None of the values below was calculated or measured; each is a machine-learned estimate of what the named method would yield. Some random noise has been added.

The surrogate HSE06 data give the pair dissociation energy (energy needed to split the neutral pair into isolated neutral defects) for the 1NN complex of substitutional S on the Si site with the Co_Si substitutional defect in Si (Fd-3m) as about 2.4 eV.
The value we adopt for the surrogate HSE06 pair binding energy (energy of the isolated neutral defects minus that of the neutral pair) of one C atom in place of a host S atom directly beside a single Na atom replacing W in WS2 (P63/mmc) is 0.90 eV.
Checked the surrogate HSE06 neutral-pair binding energy for bulk 2H-WSe2 with the W_i defect sitting right next to the Pd interstitial and got about 0.5 eV.
As for Pb(001) on TaN(110) (rock salt structure) with S impurities at 1.1e15 cm⁻² where the two meet (remark: not checked against measurements), the work of separation (relaxed, with the impurity staying on whichever surface gives the lower energy) with surrogate r2SCAN comes out at about 1.1 J/m².
With surrogate HSE06, the pair dissociation energy (energy needed to split the neutral pair into isolated neutral defects) for substitutional Ta on the Ge site with the Ge vacancy as its nearest neighbour in SiGe is about 2.6 eV.
With exchange and correlation described by surrogate HSE06, the neutral binding energy (referenced to the two isolated neutral defects, positive if pairing is favoured) for a complex of the Ni_i defect and substitutional Ag on the Hf site at nearest-neighbour separation in monoclinic HfO2 is 5.6 eV.
Note on an extra Cl atom between lattice sites attached to a vacancy decorated with four B on adjacent substitutional sites in germanium: interstitial detachment energy (cost of moving the added interstitial far from the cluster, all species neutral) with surrogate HSE06 is 4.7 eV.
Question: For the Pd_Sn substitutional defect adjacent to Al occupying one Sn site in SnO (P4/nmm) (remark: all defects neutral), what is the defect-pair binding energy in surrogate HSE06? Answer: 0.6 eV.
We report the surrogate HSE06 pair binding energy (energy of the isolated neutral defects minus that of the neutral pair) for substitutional Zn immediately neighbouring C substituting for Ge in Ge (Fd-3m) as 0.1 eV.
Surrogate HSE06 puts the defect-defect binding energy for Si (Fd-3m) containing a substitutional Ca atom and Co at an interstitial site as nearest neighbours (remark: all defects neutral) at about 2.2 eV.
At the surrogate HSE06 level, the neutral-pair binding energy for a complex of the Nb-on-Ge substitution and substitutional Nb on the Ge site at nearest-neighbour separation in SiGe is 0.6 eV.
Entry for Ba at a site normally held by Ge adjacent to substitutional Br in Ge (Fd-3m): surrogate HSE06 binding energy (neutral pair relative to its separate neutral parts, positive if bound) = about 3.3 eV.
If you need the attachment energy (one extra neutral interstitial joining a neutral cluster, positive if bound) for germanium containing the W_i defect attached to a vacancy decorated with three Be on adjacent substitutional sites, surrogate HSE06 gives 2.8 eV.
For a system consisting of substitutional As on the Ga site directly beside the S interstitial in GaSb, the surrogate HSE06 pair stabilization energy (energy saved by combining two neutral defects into a neutral complex) is 1.0 eV.
Method: surrogate r2SCAN+rVV10; property: impurity-modified work of separation; structure: an interface holding C at an areal density of 4.8 nm^-2 between Nb(110) and Si-ended X1 oxyorthosilicate-type La2SiO5(010) (remark: this method failed a lab check: a work of adhesion's change between two substrates); value: 1.1 J/m2.
For an interstitial Cr atom at the Na/SiGe(001) interface (remark: an idealized interface), surrogate r2SCAN gives the segregation energy per atom (most stable interface position minus a position inside the semiconductor) as -0.98 eV.
